According to ML-r²SCAN, a-SiZrOxNy (Si:Zr = 95:5, O:N = 50:50) (remark: a learned potential made the glass) has a zero-frequency dielectric constant of 6.80.
According to ML-r²SCAN, ScIn3Ga12 (P3m1) has an estimated Eg of 0.00 eV.
At the ML model of a learned potential level, non-crystalline Ga–Al–Ti–O (15.9 at.% Ga, 11.8 at.% Al, 10.2 at.% Ti and 62 at.% O) shows a density ρ of 3.95 g cm⁻³.
According to ML-r²SCAN, CsTlPb (Imma) has a G of 8.4 GPa.
At the ML-r2SCAN+rVV10 level, the (10-2) surface of Sn2HfO6 (P21/c) shows an E_surf of 1.67 J/m2.
According to ML-r²SCAN, a film of Hf3Sc on a-Al2O3 (remark: a learned potential made the glass; this method failed a lab check) has an EWF of 3.57 eV.
At the ML-r²SCAN level, Ru in Au at 600 K shows a free energy of grain boundary segregation of -0.10 eV.
According to ML-r²SCAN, SiGeCl2O3 (P42/mcm) (temperature: 300) has an isotropic average of the lattice thermal conductivity tensor at 300 K without isotopic disorder (phonon Boltzmann equation, r2SCAN meta-GGA) of 2.82 W/(m·K).
At the ML-r2SCAN+rVV10 level, the (1 0 0) facet of Ca2GaAsSe5 (Cmc21) shows an E_surf of 0.65 J/m2.
According to ML-r2SCAN+rVV10, Sr3WO6 (R3) has a G of 42.0 GPa.
According to ML-r2SCAN+rVV10, Sr9Be3SiGe5As18 (P-1) has a G of 31.7 GPa.
At the ML-r²SCAN level, the (1 0 1) facet of K3CuO2 (P41212) shows an E_surf of 0.39 J/m2.